Yb2KRbP2 [P4mm, No. 99] by ML-r2SCAN+rVV10 and r2SCAN -> single-crystal elastic constant C66 19.1 GPa
In3I2Br [I4/mmm, No. 139] by ML-r2SCAN with spin–orbit coupling -> magnitude of the conduction-band spin splitting 0.0 meV